# ML estimates for possibly hypothetical materials (not calculations)

We ran ML-r2SCAN+rVV10 on Mo3Ga3Sb2Pd (131) (C2) and found that its surface formation energy is 1.60 J/m2.
We ran ML-PBEsol on Al2RhFe (001) (P4/mmm) and found that its surface formation energy is 2.63 J/m2.
When the 1L-ZrSe3/ZrTe2 interface is calculated with ML-r2SCAN+rVV10, the energy per unit area to separate the interface into unrelaxed slabs is 0.28 J/m2.
We ran ML-HSE06 on PoBr (C2/m) and found that its estimated band-gap energy is 1.04 eV.
We ran ML-r2SCAN+rVV10 with HSE06 band edges on Pt on In's site in Ba4In2Te2Se5 (P4/mbm) (in the growth that favours it most) (remark: further charges may be stable) and found that its defect formation energy at mid-gap is 1.41 eV.
When Ni2CaP2 (001) (P4/nmm) is calculated with ML-r²SCAN, the work function is 3.29 eV.
We ran ML-RPBE on Ni2SbAs3 (100) (P2_1) and found that its adsorption energy of atomic hydrogen at the GGA-RPBE level is 0.12 eV.
We ran ML-r²SCAN on PdMn3 (Pm-3n) and found that its formation energy is -0.23 eV/atom.
When O2Si2Pb (P4/mbm) is calculated with ML-r²SCAN, the elastic shear modulus is 33.2 GPa.
We ran ML-r²SCAN on amorphous Sr57Si43 oxynitride with 16% N (remark: a learned potential made the glass) and found that its formation energy per atom is -2.85 eV/atom.
We ran ML-r2SCAN with HSE06 band edges on F on S's site in K3NbO3S (P21/m) (remark: further charges may be stable) and found that its (1+/0) level relative to the valence band maximum is 3.42 eV.
We ran ML-r2SCAN+rVV10 with HSE06 band edges on cubic Y2Ti2O7(110) on a cuprite Cu2O(110) substrate, coincidence cell 2 and found that its valence band lineup (film measured from the substrate) is -2.77 eV.